{"compound": "a-(Al2O3)0.342(TiO2)0.349(GeO2)0.309", "method": "ML-r²SCAN+rVV10", "remark": "a learned potential made the glass", "density [g/cm³]": 3.70}
{"compound": "amorphous Fe77Ge11W5Mg7", "method": "ML-DFT-r2SCAN", "remark": "a learned potential made the glass", "density [g/cm³]": 7.91}
{"compound": "a-(TiO2)0.458(Ta2O5)0.205(SiO2)0.337", "method": "ML-r²SCAN+rVV10", "remark": "a learned potential made the glass", "density [g/cm³]": 4.80}
{"compound": "a-(HfO2)0.514(SiO2)0.393(Al2O3)0.093", "method": "ML-r²SCAN+rVV10", "remark": "a learned potential made the glass", "density [g/cm³]": 5.80}
{"compound": "a-(La2O3)0.281(ZrO2)0.37(SiO2)0.26(Sc2O3)0.089", "method": "ML-r²SCAN+rVV10", "remark": "a learned potential made the glass", "density [g/cm³]": 5.19}
{"compound": "amorphous Al55Si20Fe19Nb6 oxide", "method": "ML-r²SCAN+rVV10", "remark": "a learned potential made the glass", "density [g/cm³]": 3.41}
{"compound": "a-Y31Ag16Ge14S39", "method": "ML-r²SCAN+rVV10", "remark": "a learned potential made the glass", "density [g/cm³]": 5.31}
{"compound": "amorphous Ga83Al17 oxide", "method": "ML-r²SCAN+rVV10", "remark": "a learned potential made the glass", "density [g/cm³]": 4.92}
{"compound": "Fe50Co34B16 amorphous alloy", "method": "ML-DFT-r2SCAN", "remark": "a learned potential made the glass", "density [g/cm³]": 7.82}
{"compound": "amorphous Al41In24Zn22Ga13 oxide", "method": "ML-r²SCAN+rVV10", "remark": "a learned potential made the glass", "density [g/cm³]": 4.87}
{"compound": "a-(In2O3)0.377(SnO2)0.377(ZnO)0.174(Al2O3)0.072", "method": "ML-r²SCAN+rVV10", "remark": "a learned potential made the glass", "density [g/cm³]": 6.40}
{"compound": "a-(SiO2)0.621(B2O3)0.29(Al2O3)0.09", "method": "ML-r²SCAN+rVV10", "remark": "a learned potential made the glass", "density [g/cm³]": 2.10}
{"compound": "amorphous Ti89Zr11 oxide", "method": "ML-r²SCAN+rVV10", "remark": "a learned potential made the glass", "density [g/cm³]": 4.13}
{"compound": "a-Sb76Te6Se18", "method": "ML-r²SCAN+rVV10", "remark": "a learned potential made the glass", "density [g/cm³]": 5.96}
{"compound": "Si-Al-Bi-B-O-N glass (cation ratio Si:Al:Bi:B = 56:27:8:9, N/(N+O) = 0.25)", "method": "ML-r²SCAN+rVV10", "remark": "a learned potential made the glass", "density [g/cm³]": 3.16}
{"compound": "a-(Ga2O3)0.58(Al2O3)0.42", "method": "ML-r²SCAN+rVV10", "remark": "a learned potential made the glass", "density [g/cm³]": 4.42}